These calculated values have been blurred a little, so none is exact

Within approximate HSE06, a substitutional Hf impurity at the Al site adjacent to a substitutional Hf impurity at the Al site in theta-alumina is found to have an Eb (positive = bound) for Hf_Al^{•} + Hf_Al^{•} ⇌ (Hf_Al–Hf_Al)^{••} of -0.54 eV.

Cl on O's site next to Sc on Zr's site in monoclinic ZrO2 in P21/c was studied in approximate HSE06 (remark: the host may rearrange around Cl_O(+3)), where its Eb (positive = bound) for Cl_O^{•••} + Sc_Zr′ ⇌ (Cl_O–Sc_Zr)^{••} equals 1.37 eV.